Machine-learning estimates, not calculations

Within ML-estimated HSE06, a complex of Al on the C site and Se in place of one C atom in 4H-SiC is found to have a binding energy associated with Al_C(-1) + Se_C(+1) → Al_C–Se_C(0) of 0.56 eV.

Interstitial Be next to interstitial Ga in wurtzite GaN was studied in ML-HSE06, where its energy lowering upon pairing, Be_i(+2) + Ga_i(+1) + e⁻ → Be_i–Ga_i(+2) equals 0.09 eV.